Approximate values from a learned model (not calculations)

compound	theory	remark	work per unit area to separate the interface into two free surfaces [J/m2]
Pnma YScO<sub>3</sub>(100)/R-3m CuAlO<sub>2</sub>(01-12) junction	ML-r2SCAN+rVV10	this method failed a lab check	1.44
Cmcm La<sub>3</sub>TaO<sub>7</sub>(001)/Pn-3m SiC<sub>2</sub>N<sub>4</sub>(100) junction	ML-r2SCAN+rVV10	this method failed a lab check	1.52
Pm-3m TiRe(110)/Pm-3m Sr<sub>3</sub>BiN(110) junction	ML-r2SCAN+rVV10	this method failed a lab check	1.33
Im-3m Na(110)/I4/m Ti<sub>5</sub>Te<sub>4</sub>(110) junction	ML-r2SCAN+rVV10	this method failed a lab check	0.62
Amm2 BaTiO3(100) on I41md TaAs(103)	ML-r2SCAN+rVV10	this method failed a lab check	0.95
I4/mmm WSi<sub>2</sub>(101)/Pm-3m Sr<sub>3</sub>BiN(110) junction	ML-r2SCAN+rVV10	this method failed a lab check	0.99
Fm-3m NaH(100) on I4/m Ba2CaWO6(112)	ML-r2SCAN+rVV10	this method failed a lab check	0.68
P6/mmm TaB<sub>2</sub>(0001)/Fm-3m KCl(100) junction	ML-r2SCAN+rVV10	this method failed a lab check	0.41
Fm-3m TiN(100)/P4<sub>2</sub>/nmc ZrO<sub>2</sub>(001) junction	ML-r2SCAN+rVV10	this method failed a lab check	1.37
Fd-3m Ge(111)/I-4 Cu<sub>2</sub>ZnSnS<sub>4</sub>(100) junction	ML-r2SCAN+rVV10	this method failed a lab check	1.48
P63/mmc Nd(0001) on Fm-3m NaCl(100)	ML-r2SCAN+rVV10	this method failed a lab check	0.45
P6<sub>3</sub>/m Sr<sub>3</sub>GaN<sub>3</sub>(0001)/Pmn2<sub>1</sub> AgCd<sub>2</sub>GaS<sub>4</sub>(110) junction	ML-r2SCAN+rVV10	this method failed a lab check	0.96
I4/mcm Fe2B(101) on Pn-3m Cu2O(110)	ML-r2SCAN+rVV10	this method failed a lab check	2.76
F-43m NbRuSb(110)/F-43m LiAlSi(110) junction	ML-r2SCAN+rVV10	this method failed a lab check	2.70
F-43m ScPtSb(110) on Pnma YF3(101)	ML-r2SCAN+rVV10	this method failed a lab check	0.84
P6<sub>3</sub>/mmc RhTe(10-10)/Fm-3m BaBr<sub>2</sub>(111) junction	ML-r2SCAN+rVV10	this method failed a lab check	0.27
P63/mmc InSe(0001) on Pnma Ca2Ge(001), fit 2	ML-r2SCAN+rVV10	this method failed a lab check	0.67
Fm-3m KCl(100)/Pmn2<sub>1</sub> Cu<sub>2</sub>CdSiSe<sub>4</sub>(010) junction	ML-r2SCAN+rVV10	this method failed a lab check	0.25
P6<sub>3</sub>/mmc Ta<sub>3</sub>AlC<sub>2</sub>(0001)/Pnma SrZrO<sub>3</sub>(010) junction	ML-r2SCAN+rVV10	this method failed a lab check	2.05
R-3m YOF(0001)/P-3m1 AgScSe<sub>2</sub>(0001) junction, fit 2	ML-r2SCAN+rVV10	this method failed a lab check	0.49
Fm-3m TiC(100)/Cmc2<sub>1</sub> BaMgF<sub>4</sub>(010) junction	ML-r2SCAN+rVV10	this method failed a lab check	0.48
P6<sub>3</sub>/mmc Mg(0001)/C2/m Ga<sub>2</sub>O<sub>3</sub>(100) junction	ML-r2SCAN+rVV10	this method failed a lab check	0.94
R-3m RbSmO<sub>2</sub>(10-11)/P2<sub>1</sub>/m MoTe<sub>2</sub>(001) junction, fit 2	ML-r2SCAN+rVV10	this method failed a lab check	0.28
Fm-3m Al(111) on Fd-3m LuIr2(100)	ML-r2SCAN+rVV10	this method failed a lab check	4.28
Cc Cu2SiS3(010) on F-43m GaP(110)	ML-r2SCAN+rVV10	this method failed a lab check	1.48
Pnma YF<sub>3</sub>(010)/Pnma SrCaSi(001) junction	ML-r2SCAN+rVV10	this method failed a lab check	0.65
P43212 ZnP2(001) on R-3m Ba3V2O8(0001)	ML-r2SCAN+rVV10	this method failed a lab check	0.53
P6<sub>3</sub>/mcm Hf<sub>5</sub>Ge<sub>3</sub>(10-10)/P6<sub>3</sub>/mmc Ru(0001) junction	ML-r2SCAN+rVV10	this method failed a lab check	4.93
Cu2ZnGeS4(001) grown on InN(0001)B, fit 2	ML-r2SCAN+rVV10	this method failed a lab check	1.59
P63/mcm Y5Si3(0001) on I-43d Bi4Si3O12(110)	ML-r2SCAN+rVV10	this method failed a lab check	3.32
P6<sub>3</sub>/mmc Mg(0001)/P6<sub>3</sub>/mcm Y<sub>5</sub>Si<sub>3</sub>(0001) junction	ML-r2SCAN+rVV10	this method failed a lab check	1.55
F-43m AlAs(110)/Pnnm CrB<sub>4</sub>(001) junction	ML-r2SCAN+rVV10	this method failed a lab check	1.92